formula; space group; system; method; remark; result
ZrSc3Ta2Ru4; Cm; (31-3) surface; an ML model of the study of adsorption in HSE06+D4 (starting from r2SCAN's structures); -; ΔE_ads of H (HSE06-D4) -1.36 eV
Si0.0625Ge0.9375/Si0.375Ge0.625 interface (substrate: Si0.5Ge0.5(001)); -; -; ML-HSE06 with spin–orbit coupling; this method failed a lab check; conduction band offset Ec(second layer) − Ec(first layer) -0.13 eV
H-terminated diamond(111)–Ni interface; -; -; ML-r2SCAN with HSE06 band edges; this method failed a lab check; ΦBn 4.68 eV
CdRuTaO6; P-31c; -; ML-r2SCAN+U; -; hole effective mass 4.1 mₑ
I41/amd GdVO4(110) on P63/mmc CuS(0001); -; -; ML-r2SCAN+rVV10; this method failed a lab check; interfacial work of separation 0.73 J m-2
Pb3Zn3WO6(NbO4)2; Pm; -; ML-DFT-r2SCAN; -; high-frequency relative permittivity 4.77
a-Si0.45Al0.41La0.14Ox; -; -; ML-DFT-r2SCAN; a learned potential made the glass; formation energy per atom (ΔEf) -3.12 eV/atom
amorphous Al0.7B0.3O1.8/monolayer WS2 interface; -; -; ML-r2SCAN with hybrid band edges; "a learned potential made the glass; this method failed a lab check"; ΔEc (insulator relative to the semiconductor) 2.10 eV
Cd5OSe4; I-4; -; ML-r2SCAN+D4; -; modulus of rigidity 14.4 GPa
Y6TaMn2Tc3Rh3; P-3m1; -; ML-DFT-r2SCAN; -; plasma frequency ωp 2.44 eV
KSrGaO3; P63/m; -; ML-DFT-r2SCAN; -; modulus of rigidity 29.2 GPa
Sc2V4Si3C3; C2/c; (130) surface; ML-r2SCAN+rVV10; -; surface energy per unit area 2.27 J m-2